Approximate values from a learned model for real and hypothetical materials (not calculations)

| compound | theory | remark | n-type SBH [eV] |
|---|---|---|---|
| I4/mcm Hf2Ge(211) on Cm AlGa3N4(010) [wurtzite (11-20)] | ML-r2SCAN+rVV10 with HSE06 band edges | this method failed a lab check | 1.2 |
| Fm-3m YSe(100) on Fm-3m PbS(100) | ML-r2SCAN+rVV10 with HSE06 band edges | this method failed a lab check | -0.7 |